Surrogate-model predictions for materials that may not exist (not calculations):

With ML-r²SCAN with HSE06 band edges, we obtain for a LaSe contact on AlN(10-10) (remark: this method failed a lab check) an n-SBH of 2.1 eV. With ML-r²SCAN with HSE06 band edges, we obtain for a HfH2 contact on O-terminated diamond(111) (remark: this method failed a lab check) an n-SBH of 3.7 eV. Calculations on an YIn contact on AlGaN2(10-10) with ML-r²SCAN with HSE06 band edges (remark: this method failed a lab check) yield an n-SBH of 1.8 eV. With ML-r²SCAN with HSE06 band edges, we obtain for a WRh3 contact on BeTe(110) (remark: this method failed a lab check) an n-SBH of 1.8 eV. Calculations on VNi2 on AlN(000-1) with ML-r²SCAN with HSE06 band edges (remark: this method failed a lab check) yield an n-SBH of 2.3 eV. With ML-r²SCAN with HSE06 band edges, we obtain for a Ti2In5 contact on Ge(110) (remark: this method failed a lab check) an n-SBH of 0.6 eV. With ML-r²SCAN with HSE06 band edges, we obtain for a Sn4As3 contact on InP(001) (remark: this method failed a lab check) an n-SBH of 0.3 eV. With ML-r²SCAN with HSE06 band edges, we obtain for LaPt2 on InAlAs2(001) (remark: this method failed a lab check) an n-SBH of 0.3 eV.